{"formula": "Ca2AlCuSn6", "sg": "Cmcm", "xc": "ML-DFT (r2SCAN)", "hyperbolic bandwidth [eV]": 0.000}